{"compound": "MgNbPd2", "space_group": "P4/mmm, #123", "method": "ML-r²SCAN", "volume [Å³ per atom]": 15.9}
{"compound": "FeNi2ZnN", "space_group": "P4/mmm", "method": "ML-r²SCAN", "resistivity times mean free path [×10⁻¹⁶ Ω m²]": 18.5}
{"compound": "LiTa3O8", "space_group": "Ibam", "method": "ML-r²SCAN", "mean phonon frequency [cm-1]": 383}
{"compound": "Ca2NiN2", "space_group": "I4/mmm", "system": "at 300 K", "method": "ML-r²SCAN", "lattice thermal conductivity (c) [W/(m K)]": 16.8}
{"compound": "ScMgPd4In2", "space_group": "R-3m, #166", "method": "ML-r²SCAN", "mean sound speed [km/s]": 2.41}
{"compound": "SrAu2GaAg", "space_group": "Immm", "method": "ML-r²SCAN", "permittivity at 633 nm (ε1)": -12.5}
{"compound": "NaHoO2", "space_group": "R-3m", "method": "ML-r2SCAN+rVV10 shifted to the HSE06 gap", "birefringence at 589 nm": 0.095}
{"compound": "V2Cu5F18", "space_group": "Cmmm, #65", "method": "ML-r2SCAN+U", "lead of parallel spins over the best other order [meV per magnetic atom]": -8}